crystal & symmetry & functional & result \\
\hline
Mn2CuPbO8 & C2221 & ML-r2SCAN+U+rVV10 & crystallographic density D$_x$ 6.4 g/cm³ \\
KVU2Ga4 & Cmcm & ML-r2SCAN & magnetic moment per atom 0.00 Bohr magnetons per atom \\
B3 Ga1 Rh1 & Cmcm & ML-r2SCAN & imaginary part of the interband dielectric function at 0.5 eV 24 \\
C$_9$H$_{14}$F$_4$ & P-1 & ML-r2SCAN+rVV10 shifted to the HSE06 gap & energy at which direct absorption first reaches 10 per micrometre 8.4 eV \\
Ba2 Fe1 O7 Sn2 & P-42$_1$m & ML-r2SCAN+U & energy offset ΔE to the next same-spin valence band 1.07 eV \\
Au14 Ba7 Cu3 In7 Mg7 W1 & P-42m & ML-r2SCAN & ⟨ε$_2$^inter⟩ (800–2500 nm) 42 \\
NaNbB2O6 & Pmn21 & ML-PBE0 & predicted smallest valence-to-conduction band separation at the same k-point 5.9 eV \\
P1 Ra2 Sb1 Zn1 & Cmc2$_1$ & ML-r2SCAN+rVV10 & speed of longitudinal sound waves 3.1 km/s \\